Surrogate-model predictions

Task: estimate the ML-predicted HSE06 result for the Fe_Hf-C_i complex in monoclinic HfO2.
Answer: stabilization energy of the pair in Fe_Hf(-2) + C_i(-2) → Fe_Hf–C_i(-4) -0.4 eV